These notes report only estimates from a machine-learned model of what the named methods would give, not calculations or measurements. Some random noise has been added.

Surrogate HSE06 predicts the pair binding energy for neutral pair from neutral constituents (positive = bound) for interstitial Cl next to interstitial Ta in rutile GeO2 (P42/mnm) to be 3.6 eV.
For a system consisting of a Co dopant on a Ga site adjacent to a Fe dopant on a Ga site in GaAs, the surrogate HSE06 binding energy for neutral pair from neutral constituents (energy released on pairing) is about 0.67 eV.
Surrogate HSE06 predicts the binding energy of the complex (neutral defects, > 0 is attractive) for a nearest-neighbor Sb_O–Zn_i pair in monoclinic zirconia (P21/c) to be 1.8 eV.
When Ag on Sn's site next to Cu on Sn's site in rutile SnO2 (P42/mnm) is treated with surrogate HSE06, the binding energy (positive if they attract) (between neutral defects) is about 0.5 eV.
Note on ML MoS2 with fluorine on the S sublattice sitting right next to arsenic on the Mo sublattice: binding energy (energy released when two neutral defects form a neutral pair) with surrogate HSE06 is 2.28 eV.
The surrogate HSE06 neutral-state binding energy for the iron adatom as a nearest neighbour of carbon substituting for W in ML WS2 is 5.4 eV.
Using surrogate HSE06, we find that the pairing energy (positive if bound) for neutral pair from neutral constituents for a vacancy of Ti next to interstitial F in rutile TiO2 (P42/mnm) is 2.39 eV.
